# Values estimated by a neural network (not first-principles results)

Task: estimate the ML-r2SCAN with HSE06 band edges result for a magnesium-for-neodymium substitution in matlockite-type neodymium oxychloride (growth conditions most conducive to defect formation) (remark: further charges may be stable).
Answer: formation energy with the Fermi level at midgap 0.60 eV

Task: estimate the ML-DFT-r2SCAN result for lanthanum tungsten nitride [#15].
Answer: optical dielectric constant 6.41

Q: What does ML-r2SCAN+U give for a CaCuMgF6(110) slab [#15] (from the bulk band edges)?
A: The ionization energy is 7.18 eV.

Q: What does ML-DFT-r2SCAN give for SrTi5Cu6 [#12]?
A: The formation energy per atom is -0.03 eV/atom.

Q: What does ML-DFT-r2SCAN give for a crystalline Ag3Pt gate on amorphous HfO2 (remark: a learned potential made the glass; this method failed a lab check)?
A: The effective work function of the metal on the dielectric is 4.68 eV.

Task: estimate the ML-DFT-r2SCAN result for VSn2 on ZnO(10-10).
Answer: interface energy 0.49 J/m²

Task: estimate the ML-DFT-r2SCAN result for V3W3Ge2 [R32].
Answer: estimated band gap Eg 0.00 eV

Task: estimate the ML-DFT-r2SCAN result for a neutral tantalum vacancy in Sc6TaO12 [#148] (Ta-rich).
Answer: defect formation enthalpy ΔHf 14.44 eV

Task: estimate the ML-RPBE result for a NiW(102) slab [#59].
Answer: hydrogen adsorption energy calculated with the RPBE functional -0.70 eV

Q: What does ML-DFT-r2SCAN give for Ba2CaGd2UBi6O18 [C2/c]?
A: The total (electronic + ionic) dielectric constant is 24.6.

Q: What does ML-r2SCAN+rVV10 with HSE06 band edges give for a native tellurium interstitial in magnesium telluride [#194] (growth conditions most conducive to defect formation) (remark: further charges may be stable)?
A: The formation energy with the Fermi level at midgap is 2.50 eV.

Task: estimate the ML-r2SCAN+rVV10 result for a SrLaAgSeS2(001) slab [#63] (from the bulk band edges).
Answer: ionization energy 5.42 eV

Q: What does ML-DFT-r2SCAN give for Ra2P2S6 [#166]?
A: The ion-clamped dielectric constant (r²SCAN) is 4.77.

Task: estimate the ML-r2SCAN+rVV10 result for amorphous Ta0.75Si0.11Ti0.08Hf0.06O2.38 (remark: a learned potential made the glass).
Answer: E 91 GPa

Task: estimate the ML-DFT-r2SCAN result for V6W3Zn [#123].
Answer: formation energy per atom -0.03 eV/atom

Q: What does ML-r2SCAN+rVV10 with HSE06 band edges give for Mg on Si's site in Ag2MgSiTe4 [P21] (remark: further charges may be stable)?
A: The transition level ε(1−/0) measured from the VBM is 0.20 eV.